formula; method; remark; material density [g cm⁻³]
Fe0.71B0.23Si0.06 amorphous alloy; ML-r2SCAN; a learned potential made the glass; 7.07
amorphous aluminum hafnium scandium silicon oxynitride (Hf/(Al+Hf+Sc+Si) = 0.27, Sc/(Al+Hf+Sc+Si) = 0.22, Si/(Al+Hf+Sc+Si) = 0.1, N/(N+O) = 0.5); ML-r2SCAN+rVV10; a learned potential made the glass; 5.45